# Surrogate-model predictions for real and hypothetical materials (not simulated directly)

Within ML-r2SCAN+rVV10, amorphous In18Hf13Sn13S56 (remark: a learned potential made the glass) is found to have a formation energy E_f of -0.85 eV atom⁻¹.
Within ML-r2SCAN+rVV10, amorphous Hf82H18 at 2.505 g/cm³ (remark: a learned potential made the glass) is found to have a formation energy E_f of 0.06 eV atom⁻¹.
Within ML-r2SCAN+rVV10, a-Si24.7Ca13.7Mg5.7O29.6N26.2 (remark: a learned potential made the glass) is found to have a formation energy E_f of -2.23 eV atom⁻¹.
amorphous silicon-arsenic-tellurium (20 at.% Si, 59 at.% As and 21 at.% Te) was studied in ML-r2SCAN+rVV10 (remark: a learned potential made the glass), where its formation energy E_f equals 0.07 eV atom⁻¹.
amorphous gallium-tantalum-selenium (35 at.% Ga, 28 at.% Ta and 37 at.% Se) was studied in ML-r2SCAN+rVV10 (remark: a learned potential made the glass), where its formation energy E_f equals -0.43 eV atom⁻¹.
a-Al0.77Si0.16Sr0.07Ox was studied in ML-r2SCAN+rVV10 (remark: a learned potential made the glass), where its formation energy E_f equals -3.19 eV atom⁻¹.
Within ML-r2SCAN+rVV10, a-Ti19.6Si12.8Ba1.4O66.2 (remark: a learned potential made the glass) is found to have a formation energy E_f of -3.17 eV atom⁻¹.
a-Ti26.3Ge4.5Sr3.8O65.4 was studied in ML-r2SCAN+rVV10 (remark: a learned potential made the glass), where its formation energy E_f equals -3.12 eV atom⁻¹.
Within ML-r2SCAN+rVV10, a-Sn14.8Hf14.5Sr6O64.7 (remark: a learned potential made the glass) is found to have a formation energy E_f of -2.80 eV atom⁻¹.
a-Si23.8Zr9.5La4.5O39.8N22.4 was studied in ML-r2SCAN+rVV10 (remark: a learned potential made the glass), where its formation energy E_f equals -2.50 eV atom⁻¹.
Within ML-r2SCAN+rVV10, a-W13.9Ti10.2Mg6.8O69 (remark: a learned potential made the glass) is found to have a formation energy E_f of -2.68 eV atom⁻¹.
iron-aluminum-cobalt metallic glass (44 at.% Fe, 36 at.% Al and 20 at.% Co) was studied in ML-DFT-r2SCAN (remark: a learned potential made the glass), where its formation energy E_f equals -0.12 eV atom⁻¹.